Estimates for ideal, clean interfaces

Crystal; Theory; Remark; Result
Pd(001) on a C-ended W2C(110) (ζ-Fe2N type) substrate; ML-estimated r2SCAN+rVV10; this method has passed no lab check, and failed one on pairs that react; reversible work per unit area to separate the interface into two free surfaces 3.6 J/m²
LaMg3(110) (Fm-3m) on a Cu2GeTe3(010) (Imm2) substrate; ML-estimated r2SCAN+rVV10; -; work per unit area to separate the interface into two free surfaces 1.5 J/m²